# Predictions of a model fitted to DFT for real and hypothetical materials (not first-principles results)

Calculations on melt-quenched amorphous Sc<sub>0.49</sub>Si<sub>0.44</sub>Al<sub>0.07</sub>O<sub>1.72</sub> with ML-DFT-r2SCAN (remark: a learned potential made the glass) yield a predicted gap with tail states of 4.27 eV.

With ML-DFT-r2SCAN, we obtain for amorphous Al oxynitride with 20% N (remark: a learned potential made the glass) a predicted gap with tail states of 3.20 eV.

Calculations on melt-quenched amorphous Ge<sub>0.49</sub>Se<sub>0.31</sub>Te<sub>0.2</sub> with ML-DFT-HSE06 (remark: a learned potential made the glass) yield a predicted bandgap energy with band tails omitted of 1.53 eV.

Calculations on melt-quenched amorphous Te<sub>0.56</sub>Ge<sub>0.25</sub>Se<sub>0.12</sub>Si<sub>0.07</sub> with ML-r²SCAN+D3 (remark: a learned potential made the glass) yield a predicted bandgap energy with band tails omitted of 1.05 eV.